A fitted model's guesses for materials that may not exist.

Calculations on substitutional Fe on the Tm site in TmAgSe2 (space group P2_12_12_1, #19) with ML-HSE06 hybrid DFT (remark: further charges may be stable; 4f levels left out) yield an ε(0/−) − E<sub>v</sub> of 0.1 eV. With ML-r²SCAN+rVV10 with HSE06 band edges, we obtain for Sb<sub>Se</sub> in CuAlSnSe<sub>4</sub> (space group I-4) (remark: further charges may be stable) an ε(0/−) − E<sub>v</sub> of 1.1 eV.